1. TaLu2Y4O12 in R-3: ML-DFT-HSE06 predicted energy band gap 0.0 eV
2. Cs2SnO6H6 in R-3: ML-DD-r2SCANH with spin-orbit coupling predicted energy band gap 7.8 eV
3. K2Mg5B4N8 in P21/m: ML-DFT-HSE06 predicted energy band gap 3.6 eV
4. Ir2Al4HfY2O18 in P21/m: ML-DFT-HSE06 predicted energy band gap 1.1 eV
5. BaHg5S6 in P31m: ML-DFT-HSE06 predicted energy band gap 1.0 eV
6. LuNaO2 in R-3m: ML-DD-RSH-CAM with spin-orbit coupling predicted energy band gap 7.5 eV
7. Co3Se7P in R3m: ML-DFT-HSE06 predicted energy band gap 0.0 eV
8. CuLiNaCsTe2 in P4mm: ML-HSE06+D3 predicted energy band gap 2.1 eV
9. NbSr3P3O in Pnma: ML-DFT-HSE06 predicted energy band gap 2.0 eV
10. AlInNa2Te4 in I-4: ML-DFT-HSE06 predicted energy band gap 2.5 eV
11. AuCdTeI in Pmma: ML-HSE06+D3 predicted energy band gap 2.3 eV
12. Au6Ag3Ni2Ga4Zn3 in I4/mmm: ML-DFT-HSE06 predicted energy band gap 0.0 eV
13. Cs2Ga4Sb3Te2I in P-4m2: ML-DFT-HSE06 predicted energy band gap 0.9 eV
14. MnTl3Co4Pd9 in I4/mmm: ML-DFT-HSE06 predicted energy band gap 0.0 eV
15. FeNiSiO5 in C2/c: ML-DFT-HSE06 predicted energy band gap 1.3 eV
16. AgTi4S8 in R-3m: ML-GW (G0W0 from HSE06) predicted energy band gap 0.3 eV